{"formula": "Al4Cr6CN", "sg": "P4_132, No. 213", "xc": "ML-r²SCAN", "hydrostatic bulk modulus [GPa]": 132}
{"formula": "Sb2IrRh3Se6", "sg": "Pm, No. 6", "xc": "ML-r²SCAN", "hydrostatic bulk modulus [GPa]": 119}
{"formula": "Ca8IrAl2", "sg": "C2/m, No. 12", "xc": "ML-r²SCAN", "hydrostatic bulk modulus [GPa]": 30}
{"formula": "InSn5Te6", "sg": "C2/m", "xc": "ML-r2SCAN+rVV10", "hydrostatic bulk modulus [GPa]": 47}
{"formula": "Pt2Co2VIrGa2", "sg": "P-4m2, No. 115", "xc": "ML-r²SCAN", "hydrostatic bulk modulus [GPa]": 214}
{"formula": "YAl2B2", "sg": "P4/mmm", "xc": "ML-r²SCAN", "hydrostatic bulk modulus [GPa]": 126}
{"formula": "ZrIrZn2", "sg": "Cmcm, No. 63", "xc": "ML-r²SCAN", "hydrostatic bulk modulus [GPa]": 148}
{"formula": "Zr2Cu5Zn12", "sg": "R-3m, No. 166", "xc": "ML-r²SCAN", "hydrostatic bulk modulus [GPa]": 125}